Estimates, from a fitted model

# ML-estimated static dielectric constant; ML-estimated heat of formation [eV/atom]; ML-estimated Debye temperature θ_D [K]; ML-estimated melting point [K]
Ba2HoNb0.99Ta0.01Ce0.018O6.04 (Fm-3m): 40, -3.4, 437, 2712
AsLi3Mo3O13: 8, -2.0, 361, 978
AsEuO6V: 14, -2.5, 434, 1542
Ca5O15P2Ta2: 14, -3.2, 464, 1949
Ag2Fe3SbO8: 15, -1.4, 401, 1418
PbRu0.13Sn0.87O3: 57, -1.6, 328, 1451
Br2NiO6: 5.9, -0.25, 288, 678
Ba3In4O9: 19, -2.3, 323, 1854
Dion–Jacobson O10RbSr2Ta3: 46, -3.2, 382, 1924
H6Li2Mo2O7Si6: 6.8, -1.4, 408, 852
Ag2RuC2O6: 8, -1.0, 237, 857
Al0.06Cd0.94O: 18, -1.5, 325, 1567
FeNO2Ta: 33, -1.9, 418, 1832
K3LaO9Si3: 8, -3.1, 420, 1529
KO6Sr3Ta (R-3c): 16, -3.1, 358, 2140
CaO4RbV: 9, -2.8, 352, 1558
HfMgO6Y2: 18, -3.7, 504, 2514
Nb3O12PrSr3: 39, -3.3, 426, 1852
Ca2NiO7Si2: 11, -3.0, 506, 1798
Sc0.2In0.8VO4: 11, -2.4, 428, 1532
H8O10: 4.1, -0.37, 310, 222
Cl6O32PdS2Tm2: 5.3, -0.75, 258, 513
KSe: 6.5, -1.1, 188, 876
MgH3CNO3: 4.5, -1.4, 420, 765
Mg0.89Zn0.11V2O6: 11, -2.5, 442, 1173
Ba2KO6Re: 20, -2.5, 265, 1767
LiCo4Sb3O12: 13, -1.6, 499, 1667
VMnBiS5: 25, -0.74, 227, 1104
Sn0.52Al0.48O2: 11, -2.5, 659, 1933
Ca4La3YSe10: 17, -2.2, 247, 1682
BaCl4Ni: 7.3, -1.9, 208, 1024
LuS4Ta: 18, -1.6, 219, 1647